formula	functional	unrelaxed interfacial cleavage energy [J/m²]
Sb (0001)/WSSe monolayer (Se side down) junction	ML-r2SCAN+rVV10	0.2